Surrogate-model predictions

When cubic Fe(110) grown on trigonal BaMg2Bi2(10-11) is calculated with estimated r2SCAN+rVV10 (remark: this method failed a lab check: work of separation), the separation work is 1.48 J/m².
We ran estimated r2SCAN+rVV10 on C2/m Sr2Ru3O10(10-1) on Cmcm ZrSi2(010) and found that its separation work is 4.91 J/m².
We ran estimated r2SCAN+rVV10 on AgMg(110) deposited on NbC(110) (remark: this method has passed no lab check, and failed one on pairs that react) and found that its ideal work of separation (W_sep) is 2.6 J/m².
When C2/m NbTe2(20-1) on Pnma TiSi(210) is calculated with estimated r2SCAN+rVV10, the separation work is 0.79 J/m².
We ran estimated r2SCAN+rVV10 on hexagonal Os(10-10) grown on cubic HfC(100) and found that its separation work is 3.6 J/m².
When orthorhombic CdP2(010) grown on orthorhombic Cd2GeAs4(001) is calculated with estimated r2SCAN+rVV10, the separation work is 0.39 J/m².
When P63/mcm Ti5Si3(10-11) on P6/mmm HfB2(10-11) is calculated with estimated r2SCAN+rVV10, the separation work is 3.68 J/m².
When orthorhombic ScSi(111) grown on orthorhombic Ti6Ge5(010) is calculated with estimated r2SCAN+rVV10, the separation work is 2.4 J/m².
When hexagonal YSi2(10-10) grown on tetragonal BaNb4O6(100) is calculated with estimated r2SCAN+rVV10, the separation work is 3.15 J/m².
We ran estimated r2SCAN+rVV10 on hexagonal Dy(0001) grown on cubic Sc4C3(110) (remark: this method failed a lab check: work of separation) and found that its separation work is 2.57 J/m².
We ran estimated r2SCAN+rVV10 on TaN(11-20) (P-6m2) grown on trigonal SnSe2(0001) (remark: this method failed a lab check: work of separation) and found that its separation work is 2.15 J/m².
When Fm-3m Ni(100) on I-42m Zr3GeO8(001) is calculated with estimated r2SCAN+rVV10 (remark: this method failed a lab check: work of separation), the separation work is 2.01 J/m².